1. NbOP in P21/c, O on P's site: ML-hybrid DFT (HSE06) (remark: further charges may be stable) E(0/+1) - E<sub>VBM</sub> 0.68 eV
2. Cd0.625Mg0.375Te/Cd0.25Mg0.75Te on CdSe0.1875Te0.8125(110): ML-HSE06 + SOC (remark: this method failed a lab check) E<sub>c</sub>(Cd<sub>0.25</sub>Mg<sub>0.75</sub>Te) - E<sub>c</sub>(Cd<sub>0.625</sub>Mg<sub>0.375</sub>Te) 0.35 eV